# Output of a DFT surrogate for known or invented materials (not calculations)

Crystal, Space group, Functional, Result
Ag2Ca2Sb, C2/c, ML-r2SCAN meta-GGA, Im ε_inter at ħω = 1.5 eV 17.6
copper germanium telluride, Pnma, ML-HSE06 hybrid DFT, volume per atom 27.3 Å³/atom
Ti3Zr5, I4/mmm, ML-r2SCAN meta-GGA, transverse sound velocity 2.36 km s⁻¹
CsRbPrTaO5, P4/nmm, ML-r2SCAN meta-GGA, electron Fröhlich coupling constant 3.55
Na2CuSi, Cmcm, ML-r2SCAN meta-GGA, mean phonon frequency 165 cm^-1
NdV2O5, Pbam, ML-r2SCAN+U, c_v at 298 K 0.467 J/g·K
AcHAsO3, Pnna, ML-r2SCAN meta-GGA, estimated min. direct gap 4.34 eV
Zn2Ag2MgBa, P-3m1, ML-r2SCAN meta-GGA, reflectance R(λ_dip) 53.2 %